Estimates, from a fitted model

# ML-estimated band gap [eV]; ML-estimated melting point [K]; ML-estimated formation enthalpy [eV/at.]; ML-estimated total thermal conductivity [W/(m K)]
CdPbS<sub>3</sub> = 1.49 968 -0.46 0.93
CsSn<sub>0.25</sub>Ge<sub>0.75</sub>Br<sub>3</sub> = 2.29 693 -1.31 0.401
RbSb(SO<sub>4</sub>)<sub>2</sub> = 4.62 779 -1.67 1.49
hexagonal La<sub>3</sub>Te<sub>0.1</sub>W<sub>0.9</sub>Cl<sub>3</sub>O<sub>6</sub> (P6<sub>3</sub>/m) = 3.80 1698 -3.12 1.55
SmPdHO<sub>3</sub> = 1.76 1550 -2.11 3.46
AgAl<sub>0.92</sub>Ga<sub>0.08</sub>Te<sub>2</sub> = 2.12 1095 -0.42 1.03
Cs<sub>3</sub>AsS<sub>3</sub> = 3.04 892 -1.16 0.57
K<sub>3</sub>BrO = 2.86 931 -1.59 1.40